Estimates, from a fitted model

Keep in mind that the ML-estimated polycrystalline bulk modulus of Ce₂Br₅ is 15.0 GPa.
Keep in mind that the ML-estimated fundamental gap of In₃₂S₂₁Br₆ is 1.46 eV.